Rough figures, taken from calculations and perturbed at random

Formula  Symmetry  Case  Method  Remark  Result
m-HfO2  -  1NN complex of the Ta_Hf substitutional defect with N substituting for O  approximate HSE06  -  E_B (neutral) 3.15 eV
4H-SiC  -  Ga_Si-Si_C complex  approximate HSE06  Ga_Si–Si_C(+5) can rearrange into a lower defect; Ga_Si–Si_C(+5) may not be converged; Ga_Si–Si_C(+1) can rearrange into a lower defect; Ga_Si–Si_C can rearrange into a lower defect  transition level for +5/+1 relative to the VBM -0.17 eV
wurtzite GaN  P63mc  As on N's site next to Be on Ga's site  approximate HSE06  As_N–Be_Ga can rearrange into a lower defect  (+1/0) level measured from the valence band maximum 0.26 eV
c-In2O3  -  Zr_In substitution beside a carbon atom occupying an oxygen site  approximate HSE06  at or just beyond a band edge in HSE06  depth of the 0/-1 level below the CBM -0.47 eV
monoclinic ZrO2  -  Sr in place of one Zr atom beside Al in place of one Zr atom  approximate HSE06  the host may rearrange around Al_Zr–Sr_Zr(0); the host may rearrange around Al_Zr–Sr_Zr(-1)  0/-1 ionization level above the VBM 0.54 eV
alpha-quartz SiO2  P3221  substitutional Ge on the Si site with one Na atom in an interstitial position as its nearest neighbour  approximate HSE06  the host may rearrange around Ge_Si–Na_i(-1)  transition level below conduction band (+1/-1) 2.13 eV
theta-Al2O3  -  V_Al vacancy beside Ga at an Al site  approximate HSE06  -  binding energy of the pair in charge state -1 -0.09 eV